# Approximate values from a learned model for materials that may not exist

[ML-r2SCAN+rVV10 with HSE06 band edges] ordered GeTe0.5Se0.5 (space group #160), vacancy on the tellurium sublattice (remark: further charges may be stable): (-/0) charge transition level above the VBM = 0.00 eV
[ML-r2SCAN+rVV10] a-Mg0.37Ge0.34Zn0.29Ox (remark: a learned potential made the glass): E = 96 GPa
[ML-r2SCAN] Fe7Ni6 (space group R-3m), (11-20) surface: E_surf = 2.32 J/m^2
[ML-r2SCAN] Sc6C5 (space group #12) (remark: without LO-TO splitting): highest-frequency Γ mode without LO–TO splitting = 808 cm-1
[ML-r2SCAN with HSE06's shift] a-In–As–Te–Se (17 at.% In, 28 at.% As, 9 at.% Te and 46 at.% Se) (remark: a learned potential made the glass; this method failed a lab check): estimated Tauc optical gap = 1.21 eV
[ML-HSE06+SOC] AlAs1−xSbx (x = 0.1875)/InxAl1−xAs (x = 0.25) heterojunction grown on InAs0.9375Sb0.0625(001) (remark: this method failed a lab check): Ev(AlAs0.8125Sb0.1875) - Ev(In0.25Al0.75As) = 0.09 eV
[ML-r2SCAN] Cu3AuIn (space group Pnma), neutral Au vacancy, Au-rich: ΔEf = 0.92 eV
[ML-r2SCAN] Rh5Ir4Cu (space group #123): formation energy per atom = 0.00 eV/atom
[ML-r2SCAN+rVV10] bilayer Ni(OH)2 (remark: this method failed a lab check): work of separation W_sep = 0.643 J/m^2
[ML-r2SCAN+rVV10] Rb9Y3Hg2Se13 (space group #65): incompressibility = 27.0 GPa
[ML-RPBE] Nb2NiAl3(10-11) surface (space group #194): ΔE_CO* (RPBE) = -1.88 eV
[ML-r2SCAN] Ce2TaS6 (space group P-62c): formation energy per atom = -1.79 eV/atom
[ML-r2SCAN+rVV10 with HSE06 band edges] Fm-3m Mg2Si(111) on Pmc21 AlInN2(110) [wurtzite (10-10)]: Ev(Mg2Si) - Ev(AlInN2) = 1.96 eV
[ML-r2SCAN] MnNH·NH3(110) surface (space group #14), from the bulk band edges: IP = 3.54 eV
[ML-r2SCAN with HSE06 band edges] Ti4P3 on Si(001), with segregated S (remark: this method failed a lab check): ΦBn = 0.35 eV
[ML-r2SCAN+rVV10] SrCa6ZnSi3Ag3(110) surface (space group #115): vacuum work function = 2.87 eV